Crystal	Space group	Functional	Mean electron mass [m_e]
SrThO3	Pnma, #62	ML-r2SCAN, without spin-orbit coupling, over all directions	0.8
double perovskite La2MnTiO6	-	ML-r2SCAN	4
V6H12S14P2Zn	P-1, #2	ML-r2SCAN+rVV10	13
C3H9ClTa4O7	P1	ML-r2SCAN+rVV10	4